Within ML-r2SCAN+U, trigonal Al₂CoO₉Y₃ (P3̄m1) is found to have a m_h of 3.6 mₑ. monoclinic CsO₈PdS₂ (Pm) was studied in ML-r2SCAN, where its m_h equals 4.2 mₑ. monoclinic Ga₂HfS₆Zn (C2/m) was studied in ML-r2SCAN, where its m_h equals 1.03 mₑ. orthorhombic In₄S₇Sn (Pmn2₁) was studied in ML-r2SCAN, where its m_h equals 2.38 mₑ. V3Sb(ScO4)4 (Pm) was studied in ML-r2SCAN+U, where its m_h equals 4.0 mₑ. Within ML-r2SCAN+rVV10, trigonal Se₆SiZn₄ (P3̄) is found to have a m_h of 1.00 mₑ. monoclinic FrGdO₈W₂ (C2/c) was studied in ML-r2SCAN+U, where its m_h equals 5.4 mₑ. Within ML-r2SCAN+rVV10, C13H12ClAl3O3 (Cc) is found to have a m_h of 11.6 mₑ. BaCa2O3 (Pmma) was studied in ML-r2SCAN, where its m_h equals 1.51 mₑ. orthorhombic Ba₃Nb₂Pb₂S₁₃Si (Fddd) was studied in ML-r2SCAN+rVV10, where its m_h equals 3.3 mₑ. Within ML-r2SCAN+rVV10, averaged at 300 K, monoclinic Cl₆Cs₃Gd (P2₁/c) is found to have a mean hole effective mass m_h* of 11.3 mₑ. hexagonal Cs₃PuSe₆Y₂ (P6₃/mmc) was studied in ML-r2SCAN+rVV10, where its m_h equals 4.4 mₑ. Within ML-r2SCAN+rVV10, triclinic C₃H₉ClN₄O₇ (P1̄) is found to have a m_h of 15.4 mₑ. orthorhombic BrCdPZn (I2₁2₁2₁) was studied in ML-r2SCAN+rVV10, where its m_h equals 0.89 mₑ. CsScSe2 (R-3m) was studied in ML-r2SCAN+rVV10, where its m_h equals 0.62 mₑ. orthorhombic In₂Se₄Sr (Fddd) was studied in ML-r2SCAN+rVV10, where its m_h equals 0.95 mₑ.